Surrogate-model predictions for possibly hypothetical materials.

[ML-HSE06] melt-quenched amorphous Al–Si–O–N (23.9 at.% Al, 17.3 at.% Si, 35.9 at.% O and 23 at.% N) (remark: a learned potential made the glass): predicted gap with tail states = 4.23 eV
[ML-HSE06] melt-quenched amorphous Si–Al–La–O (17.2 at.% Si, 16.5 at.% Al, 2.9 at.% La and 63.4 at.% O) (remark: a learned potential made the glass): predicted gap with tail states = 5.59 eV
[ML-HSE06] melt-quenched amorphous GeAsSe (atomic ratio Ge:As:Se = 8:22:70) (remark: a learned potential made the glass): predicted gap without tail states = 2.28 eV
[ML-r2SCAN] melt-quenched amorphous Si–Al–Y–O–N (18.3 at.% Si, 17.2 at.% Al, 3.5 at.% Y, 47.6 at.% O and 13.4 at.% N) (remark: a learned potential made the glass): predicted gap with tail states = 3.62 eV
[ML-r2SCAN+D3] melt-quenched amorphous AsTe (atomic ratio As:Te = 36:64) (remark: a learned potential made the glass): predicted gap without tail states = 0.95 eV
[ML-HSE06] amorphous As31Si34S23Se12 (remark: a learned potential made the glass): predicted gap without tail states = 2.34 eV
[ML-HSE06] melt-quenched amorphous GeSbSe (atomic ratio Ge:Sb:Se = 10:19:71) (remark: a learned potential made the glass): predicted gap without tail states = 1.85 eV
[ML-HSE06] melt-quenched amorphous Si–Al–Ta–O–N (13.6 at.% Si, 11.8 at.% Al, 10.4 at.% Ta, 50.7 at.% O and 13.5 at.% N) (remark: a learned potential made the glass): predicted gap with tail states = 3.78 eV
[ML-HSE06] amorphous Si10Cu5Te64Se21 (remark: a learned potential made the glass): predicted gap without tail states = 1.44 eV
[ML-r2SCAN] amorphous Si51Ag39Sc10 oxide (remark: a learned potential made the glass): predicted gap with tail states = 3.09 eV
[ML-r2SCAN+D3] melt-quenched amorphous GeAs (atomic ratio Ge:As = 24:76) (remark: a learned potential made the glass): predicted gap without tail states = 1.35 eV
[ML-HSE06] melt-quenched amorphous GeSiAsTe (atomic ratio Ge:Si:As:Te = 22:39:25:14) (remark: a learned potential made the glass): predicted gap without tail states = 1.62 eV